In place of calculations or measurements, all entries below give a machine-learned model's estimate of what the named method would yield. Some random noise has been added.

We report the ML-predicted r2SCAN+rVV10 relaxed separation work (lower of the values for leaving the impurity on the film or on the substrate) for Ag(111) on Al-ended Ti2AlC(0001) (211 MAX structure) with C at 9.3 atoms per nm² where the two meet (remark: this method has passed no lab check, and failed one on pairs that react) as 0.90 J/m2.
For the pair binding energy (neutral charge states, negative if unbound) for the 1NN complex of Co at a site normally held by Mo with the Si-on-S substitution in monolayer MoS2, the ML-predicted HSE06 value is about 1.9 eV.
Result for the 1NN complex of an interstitial vanadium atom with Mn substituting for Al in AlN (remark: all defects neutral), ML-predicted HSE06 level, defect-pair binding energy: 2.5 eV.
Applied to an interstitial S atom located at the Si(001)/Cu boundary (remark: an idealized interface), ML-predicted r2SCAN gives the dopant segregation energy (best interface site relative to the semiconductor interior, negative if the interface is preferred) as about -2.1 eV.
We consider a vacancy whose nearest neighbours include two Sn and two Mg in Ge (Fd-3m), for which the ML-predicted HSE06 cluster binding energy (isolated neutral vacancy and dopants minus the neutral cluster) is about 3.48 eV.
Using ML-predicted HSE06, we find that the neutral-pair binding energy (positive when the pair is more stable than its separate neutral parts) for an added Ag atom on top of the layer directly beside a single H atom replacing Se in monolayer WSe2 is 2.2 eV.
Entry for a substitutional P atom at the buried interface of amorphous Zr0.8Sc0.2O1.9-covered Ge(001) (remark: an idealized interface; a learned potential made the glass): ML-predicted r2SCAN interface segregation energy (referenced to the dopant inside the semiconductor, negative if the best interface site attracts it) = -0.75 eV.
The entry for the Pd(111)/rock salt-type CaO(110) stack with C at 13.2 atoms per nm² between the layers (remark: this method failed a lab check: a work of adhesion's change between two substrates) records the ML-predicted r2SCAN+rVV10 impurity-modified work of separation as 1.9 J/m².
In the ML-predicted HSE06 description of the C interstitial and Sn at a site normally held by Ca side by side in CaF2, the pair stabilization energy (energy saved by combining two neutral defects into a neutral complex) is 4.9 eV.
For Sb(0001) on C40-type TaSi2(10-11) with Mn at a dose of 4.1e14 cm^-2 where the two meet (remark: this method has passed no lab check, and failed one on pairs that react), the relaxed separation energy per unit area expected from ML-predicted r2SCAN+rVV10 is about 1.6 J/m².
This section concerns Pd(111) on BeAl2O4(100) (olivine structure) with C at 0.82 monolayer coverage between them (remark: not checked against measurements), whose impurity-modified work of separation in ML-predicted r2SCAN is 0.66 J/m2.
Checked the ML-predicted HSE06 binding energy (energy released when two neutral defects form a neutral pair) for the 1NN complex of a vacant In site with the N_i defect in zinc-blende InP and got 2.65 eV.
